Formula, Space group, System, Functional, Remark, Result
Be2Sn2As3PCl2, "P2_1/c, No. 14", point defect Li(Be), "an ML model of the study of a defect (r²SCAN, against HSE06's band edges)", further charges may be stable, "formation energy of the defect with the Fermi level at mid-gap, under growth conditions that favour it 0.65 eV"
BaBi2Se4, "Imma, No. 74", "point defect Se(Ba), under the most favorable growth conditions for the defect", ML-r²SCAN+rVV10 with HSE06 band edges, further charges may be stable, formation energy (EF = Eg/2) 0.93 eV
CaCuSF, P4/nmm, "Li on Ca's site, in the growth that favours it most", ML-r²SCAN with HSE06 band edges, further charges may be stable, formation energy (EF = Eg/2) -0.35 eV
Zn8TeSe7, "F-43m, No. 216", "point defect Cl(i), under the most favorable growth conditions for the defect", ML-r²SCAN with HSE06 band edges, further charges may be stable, formation energy (EF = Eg/2) 2.83 eV
MgCdTe2, "P-4m2, No. 115", point defect P(Te), "an ML model of the study of a defect (r²SCAN+rVV10, against HSE06's band edges, with one trapped carrier's self-interaction removed)", further charges may be stable, "formation energy of the defect with the Fermi level at mid-gap, under growth conditions that favour it 0.67 eV"
Cs4RbKSb2, "P-6m2, No. 187", "point defect v(Sb), under the most favorable growth conditions for the defect", ML-r²SCAN with HSE06 band edges, further charges may be stable, formation energy (EF = Eg/2) 0.36 eV
Y2MgSe4, Fd-3m, "F on Se's site, in the growth that favours it most", ML-r²SCAN+rVV10 with HSE06 band edges, further charges may be stable, formation energy (EF = Eg/2) 0.39 eV
Sr4RhTaO8, Cmmm, "Hf on Ta's site, in the growth that favours it most", ML-r²SCAN with HSE06 band edges, further charges may be stable, formation energy (EF = Eg/2) -1.07 eV